{"formula": "AlP1−xSbx (x = 0.9375)–AlAs1−xSbx (x = 0.75) heterointerface, coherently strained to (001)-oriented InP", "xc": "ML-HSE06+SOC", "remark": "this method failed a lab check", "electron barrier from the first layer into the second [eV]": 0.01}
{"formula": "a-Ge17Si38Se22S23", "xc": "ML-HSE06 hybrid DFT", "remark": "a learned potential made the glass", "estimated gap without tail states [eV]": 2.18}
{"formula": "orthorhombic BeB2O4(010) surface", "sg": "#33", "xc": "ML-r2SCAN meta-GGA", "surface energy [J/m²]": 1.11}
{"formula": "AgCrPbS4", "sg": "I212121", "case": "at 300 K", "xc": "ML-r2SCAN meta-GGA", "isotopically pure lattice thermal conductivity [W/(m K)]": 2.00}
{"formula": "tetragonal AlCuSi2", "sg": "#129", "xc": "ML-DFT (PBEsol)", "shear modulus [GPa]": 36.7}
{"formula": "rutile-type TiO2(110)/Ru(0001) interface", "xc": "ML-r²SCAN+rVV10 with HSE06 band edges", "electron barrier [eV]": 0.52}
{"formula": "CaF2(110) (Fm-3m) with a MgWO4(010) (P2/c) overlayer", "xc": "ML-r²SCAN+rVV10", "remark": "this method failed a lab check", "work of separation [J/m²]": 0.83}
{"formula": "rhombohedral Si2S3", "sg": "#148", "case": "T = 300 K", "xc": "ML-r2SCAN meta-GGA", "isotopically pure lattice thermal conductivity [W/(m K)]": 4.3}